- BaRh9(12-31) surface (space group P-3, no. 147): ML-r2SCAN work function 3.72 eV
- B2 ErMg(110) on a rhombohedral RbLaS2(0001) substrate, fit 2: ML-r2SCAN+rVV10 (remark: this method failed a lab check) ideal work of separation 0.16 J/m2